# Learned estimates of DFT results for materials that may not exist (not simulated directly)

A neutral missing Si atom in ordered TiSiMo<sub>0.5</sub>W<sub>0.5</sub>O<sub>6</sub> (space group P-1, no. 2) (Si-rich limit) was studied in ML-r2SCAN+U, where its formation energy equals 4.9 eV.